Output of a DFT surrogate for real and hypothetical materials.

Compound, Symmetry, Theory, n(589 nm)
GaOF, "Pca2_1, No. 29", ML-r2SCAN shifted to the HSE06 gap + spin-orbit coupling, 1.71
N16H15, "P-1, No. 2", ML-r2SCAN+rVV10 shifted to the HSE06 gap, 1.67
RuMgSbO6, "P4_2nm, No. 102", ML-r2SCAN shifted to the HSE06 gap, 2.70
HgMgAs2O7, "P-1, No. 2", ML-r2SCAN shifted to the HSE06 gap, 1.89
HgSr2Ba13P2O21, "P-1, No. 2", ML-r2SCAN shifted to the HSE06 gap, 1.95
V2OF8, "P2/c, No. 13", ML-r2SCAN+rVV10 shifted to the HSE06 gap, 1.79
C6H20CaBi2O12, "P-1, No. 2", ML-r2SCAN+U+rVV10 shifted to the HSE06 gap, 1.76
Be2SrK2F8, "R-3m, No. 166", ML-r2SCAN shifted to the HSE06 gap, 1.42